{"formula": "DyZnSn", "sg": "P63/mmc", "case": "(10-10) surface", "xc": "ML-DFT (r2SCAN)", "γ_surf [J m⁻²]": 1.3}
{"formula": "Ho2Ca2O5", "sg": "C2/c", "xc": "ML-r²SCAN+U", "E_f [eV/atom]": -3.6}
{"formula": "orthorhombic Rb6Re2ICl11", "sg": "Cmc2_1", "xc": "ML-r²SCAN+rVV10", "E_f [eV/atom]": -1.7}
{"formula": "orthorhombic K3Tl2Bi2F13", "sg": "Pmmm", "xc": "ML-DFT (r2SCAN)", "hole effective mass mp* [m₀]": 3.0}
{"formula": "a-Hf0.81B0.19O0.408N0.998", "xc": "ML-DFT (r2SCAN)", "remark": "a learned potential made the glass", "εs": 23}
{"formula": "F-43m BAs(110)/P2_1/c HfO2(11-1)", "xc": "ML-r²SCAN+rVV10", "remark": "this method failed a lab check", "work per unit area to separate the interface into two free surfaces [J m⁻²]": 1.2}
{"formula": "BaThIr2Si6", "sg": "P4mm", "case": "(105) surface", "xc": "ML-RPBE", "DFT (RPBE) adsorption energy for O* [eV]": -1.7}
{"formula": "orthorhombic Ca3C3I2", "sg": "Cmcm", "case": "(0 0 1) surface, from the bulk band edges", "xc": "ML-hybrid DFT (HSE06)", "ionization potential [eV]": 5.1}
{"formula": "Ge/InAs0.125P0.875 heterojunction (substrate: GaAs(001))", "xc": "ML-HSE06 + spin-orbit coupling", "remark": "this method failed a lab check", "valence band offset of Ge with respect to InAs0.125P0.875 [eV]": 0.7}
{"formula": "hexagonal MoO2", "sg": "P6_3/mmc", "case": "Mo self-interstitial (Mo_i)", "xc": "ML-hybrid DFT (HSE06)", "remark": "further charges may be stable", "transition level ε(0/−1) measured from the VBM [eV]": 1.7}
{"formula": "tetragonal Ti6GaIr3Pt16", "sg": "I4/m", "xc": "ML-DFT (r2SCAN)", "bare plasma frequency ωpl [eV]": 2.6}
{"formula": "monoclinic Tl2YAuS3", "sg": "C2/c", "xc": "ML-r²SCAN+rVV10", "E_f [eV/atom]": -1.1}
{"formula": "cubic Y3Pd7", "sg": "Fd-3m", "xc": "ML-DFT (r2SCAN)", "remark": "without LO-TO splitting", "top zone-centre optical mode [cm-1]": 213}
{"formula": "cubic Sc3Sb5S12", "sg": "I-43m", "xc": "ML-DFT (r2SCAN)", "bulk modulus B [GPa]": 35}
{"formula": "P63/mmc MoS2(0001) on F-43m GaAs(100)", "xc": "ML-r²SCAN+rVV10 with HSE06 band edges", "valence band offset of MoS2 with respect to GaAs [eV]": -0.9}
{"formula": "P3m1 CuScS2(11-20) on top of P-42_1m BaTe3(100)", "xc": "ML-r²SCAN+rVV10 with HSE06 band edges", "valence band offset of CuScS2 with respect to BaTe3 [eV]": 0.2}
{"formula": "orthorhombic CaLaAl2As2Pt2", "sg": "Cmm2", "xc": "ML-DFT (r2SCAN)", "modulus of rigidity [GPa]": 42}
{"formula": "tetragonal Ba4PuN5", "sg": "I4", "case": "(1 1 0) surface", "xc": "ML-DFT (r2SCAN)", "ionization potential [eV]": 2.0}
{"formula": "tetragonal VHgCu", "sg": "P4/mmm", "xc": "ML-DFT (r2SCAN)", "bare plasma frequency ωpl [eV]": 4.7}
{"formula": "rhombohedral KSr6Ga6TaO18", "sg": "R-3", "xc": "ML-DFT (r2SCAN)", "bulk modulus B [GPa]": 81}
{"formula": "Fm-3m NdS(100)/P2_1/c LaTaO4(100)", "xc": "ML-r²SCAN+rVV10", "remark": "this method failed a lab check", "work per unit area to separate the interface into two free surfaces [J m⁻²]": 1.0}
{"formula": "monoclinic LiTl3Th2Te6", "sg": "C2/m", "case": "(0 0 1) surface", "xc": "ML-r²SCAN+rVV10", "ionization potential [eV]": 4.4}
{"formula": "monolayer MoTe2 on Ag(100)", "xc": "ML-r²SCAN+rVV10", "unrelaxed W_sep [J m⁻²]": 0.8}
{"formula": "Pnma SrCO3(101) covered by Pm-3m Cu3Au(100)", "xc": "ML-r²SCAN+rVV10 with HSE06 band edges", "remark": "this method failed a lab check", "electron barrier height [eV]": 2.6}